ML-r2SCAN gives a V_{Ge}^{0} center in BaZn2Ge2 (space group Pm, #6) (Ge-rich growth conditions) a formation energy of 1.02 eV. ML-r2SCAN predicts that a V_{O}^{0} center in Ba13Fe4B6Pt3O36 (space group R-3, #148) (O-rich growth conditions) has a formation energy of 0.69 eV. ML-r²SCAN+rVV10 predicts that a V_{Hf}^{0} center in HfSe2 (space group P2_1/c, #14) (Hf-rich growth conditions) has a formation energy of 6.64 eV. ML-r2SCAN predicts that a neutral Co vacancy in Sc2CoNiCu2 (space group Ama2) (Co-rich) has a formation energy of 1.19 eV. ML-r2SCAN gives a V_{B}^{0} center in Si2BAs (space group R3m, #160) (B-rich growth conditions) a formation energy of 2.71 eV. ML-r²SCAN+rVV10 gives a neutral Se vacancy in Mo2SeS3 (space group P-6m2) (Se-rich) a formation energy of 2.61 eV. ML-r2SCAN gives a V_{Sc}^{0} center in Sc2Co3Ir (space group R-3m, #166) (Sc-rich growth conditions) a formation energy of 3.06 eV. ML-r2SCAN predicts that a V_{N}^{0} center in Ti2N3 (space group P-4m2, #115) (N-rich growth conditions) has a formation energy of -0.75 eV. ML-r2SCAN predicts that a V_{Re}^{0} center in ReGa2Ge (space group P4_2/mnm, #136) (Re-rich growth conditions) has a formation energy of 2.23 eV. ML-r2SCAN predicts that a V_{Ba}^{0} center in BaNi2As2 (space group I4/mmm, #139) (Ba-rich growth conditions) has a formation energy of 3.68 eV. ML-r²SCAN+rVV10 gives a V_{Sb}^{0} center in K2SrMgSb2 (space group Pmc2_1, #26) (Sb-rich growth conditions) a formation energy of 3.55 eV. ML-r2SCAN gives a V_{Ta}^{0} center in TaReB (space group Ima2, #46) (Ta-rich growth conditions) a formation energy of 3.77 eV. ML-r²SCAN+rVV10 predicts that a V_{S}^{0} center in Li4YPu3S8 (space group R-3m, #166) (S-rich growth conditions) has a formation energy of 4.60 eV. ML-r2SCAN gives a V_{Si}^{0} center in YFeSi2 (space group Cmcm, #63) (Si-rich growth conditions) a formation energy of 1.79 eV. ML-r2SCAN gives a V_{O}^{0} center in K2B4O7 (space group P-1, #2) (O-rich growth conditions) a formation energy of 5.95 eV. ML-r2SCAN predicts that a V_{O}^{0} center in YIn(BO3)2 (space group R-3, #148) (O-rich growth conditions) has a formation energy of 6.08 eV.